Output of a DFT surrogate for real and hypothetical materials:

[ML-r2SCAN+U+rVV10] TlTiCl4 (C2/c): CBM effective mass = 6 mₑ
[ML-r2SCAN] tetragonal YAlMoO6 (yttrium aluminum molybdenum oxide) (P4122): hole effective mass m_p* = 4 mₑ